Estimated by a model fitted to DFT

Q: What does estimated r²SCAN+rVV10 give for the Cu3Au (111)–Ta2B (101) (CuAl2 structure) interface (remark: this method has passed no lab check, and failed one on pairs that react)?
A: The interfacial work of separation is 4 J m⁻².

Q: What does estimated r²SCAN+rVV10 give for the tetragonal MnAl (001)/cubic TiN (100) interface?
A: The interfacial work of separation is 2.2 J m⁻².

Task: estimate the estimated r²SCAN+rVV10 result for the hexagonal Ti (10-11)/tetragonal Pd4Se (100) interface.
Answer: interfacial work of separation 5.3 J m⁻²

Q: What does estimated r²SCAN+rVV10 give for the tetragonal FePd (101)/rhombohedral Pt3Te4 (0001) interface?
A: The interfacial work of separation is 1.6 J m⁻².

Task: estimate the estimated r²SCAN+rVV10 result for the orthorhombic PtSi (011)/hexagonal CaIn2P2 (0001) interface (remark: this method failed a lab check: work of separation).
Answer: interfacial work of separation 2 J m⁻²

Task: estimate the estimated r²SCAN+rVV10 result for the cubic BaSnO3 (100)/tetragonal BaWO4 (001) interface.
Answer: interfacial work of separation 1.1 J m⁻²

Q: What does estimated r²SCAN+rVV10 give for the orthorhombic FeP2 (010)/rhombohedral Al2O3 (01-12) interface?
A: The interfacial work of separation is 0.9 J m⁻².

Q: What does estimated r²SCAN+rVV10 give for Ccce AuSn4(001) on P42/mnm MgF2(110) (remark: this method failed a lab check: work of separation)?
A: The interfacial work of separation is 0.3 J m⁻².

Task: estimate the estimated r²SCAN+rVV10 result for the cubic LuMg (100)/cubic Ge (100) interface (remark: this method failed a lab check: work of separation).
Answer: interfacial work of separation 2.7 J m⁻²

Task: estimate the estimated r²SCAN+rVV10 result for the cubic K2SnCl6 (110)/cubic CsCl (110) interface.
Answer: interfacial work of separation 0.2 J m⁻²

Q: What does estimated r²SCAN+rVV10 give for the CsCl-type HoHg (111)/hcp Os (10-11) interface?
A: The interfacial work of separation is 3.8 J m⁻².

Q: What does estimated r²SCAN+rVV10 give for the Ag (111)–TaSi2 (0001) (C40 structure) interface (remark: this method has passed no lab check, and failed one on pairs that react)?
A: The interfacial work of separation is 2.3 J m⁻².

Task: estimate the estimated r²SCAN+rVV10 result for the cubic Co2MnSi (111)/hexagonal ZrNi3 (0001) interface.
Answer: interfacial work of separation 3.9 J m⁻²

Q: What does estimated r²SCAN+rVV10 give for Pm-3m CoAl(110) on Fm-3m Co2FeAl(111)?
A: The interfacial work of separation is 3.8 J m⁻².

Q: What does estimated r²SCAN+rVV10 give for the rhombohedral Ba3As2O8 (01-12)/cubic ZnSe (110) interface?
A: The interfacial work of separation is 0.9 J m⁻².

Q: What does estimated r²SCAN+rVV10 give for the hexagonal Nd (0001)/tetragonal Hf2Si (101) interface?
A: The interfacial work of separation is 2.6 J m⁻².

Q: What does estimated r²SCAN+rVV10 give for the cubic SrTl (110)/fcc Au (110) interface?
A: The interfacial work of separation is 2.5 J m⁻².

Task: estimate the estimated r²SCAN+rVV10 result for the cubic Ir (110)/tetragonal Y2BiO2 (103) interface.
Answer: interfacial work of separation 2.7 J m⁻²

Q: What does estimated r²SCAN+rVV10 give for the tetragonal BaO2 (001)/orthorhombic Ge2ON2 (110) interface?
A: The interfacial work of separation is 1.2 J m⁻².

Task: estimate the estimated r²SCAN+rVV10 result for the tetragonal ZrSiS (001)/trirutile Bi2MgO6 (100) interface (remark: this method failed a lab check: work of separation).
Answer: interfacial work of separation 1.3 J m⁻²

Q: What does estimated r²SCAN+rVV10 give for Pnnm Zr2Se(010) on F-43m NiMnSb(111)?
A: The interfacial work of separation is 2.7 J m⁻².

Task: estimate the estimated r²SCAN+rVV10 result for I4/mmm La2BiO2(101) on Pmn21 Cu2ZnSiS4(010) (remark: this method failed a lab check: work of separation).
Answer: interfacial work of separation 0.7 J m⁻²

Q: What does estimated r²SCAN+rVV10 give for R-3m Ti5Al2C3(0001) on Pnma YScO3(001) (remark: this method failed a lab check: work of separation)?
A: The interfacial work of separation is 2.6 J m⁻².

Task: estimate the estimated r²SCAN+rVV10 result for C2/c Pd5B2(201) on Pbcn V2C(010).
Answer: interfacial work of separation 3.9 J m⁻²

Q: What does estimated r²SCAN+rVV10 give for the hexagonal YGa2 (10-11)/hexagonal Pd2Si (0001) interface?
A: The interfacial work of separation is 2.6 J m⁻².

Task: estimate the estimated r²SCAN+rVV10 result for Pm-3m CoGa(110) on Pmn21 Cu2CdSiS4(010) (remark: this method failed a lab check: work of separation).
Answer: interfacial work of separation 1 J m⁻²

Q: What does estimated r²SCAN+rVV10 give for the L21 Co2FeAl (110)/rock-salt NaI (110) interface (remark: this method failed a lab check: work of separation)?
A: The interfacial work of separation is 0.6 J m⁻².

Q: What does estimated r²SCAN+rVV10 give for Pm-3m SrMg(111) on R-3m Ba3As2O8(0001) (remark: this method failed a lab check: work of separation)?
A: The interfacial work of separation is 1 J m⁻².

Q: What does estimated r²SCAN+rVV10 give for Fd-3m Bi2Ru2O7(111) on R3m Sb2TeSe2(0001) (remark: this method failed a lab check: work of separation)?
A: The interfacial work of separation is 0.5 J m⁻².

Q: What does estimated r²SCAN+rVV10 give for the Ni (001)–MgB2 (10−11) (aluminium diboride structure) interface (remark: this method has passed no lab check, and failed one on pairs that react)?
A: The interfacial work of separation is 4.2 J m⁻².

Task: estimate the estimated r²SCAN+rVV10 result for the tetragonal TaO2 (101)/α-BiNbO4 (100) interface (remark: this method failed a lab check: work of separation).
Answer: interfacial work of separation 2.1 J m⁻²

Task: estimate the estimated r²SCAN+rVV10 result for the cubic YB12 (100)/orthorhombic antiperovskite Ba3GeO (010) interface (remark: this method failed a lab check: work of separation).
Answer: interfacial work of separation 1.6 J m⁻²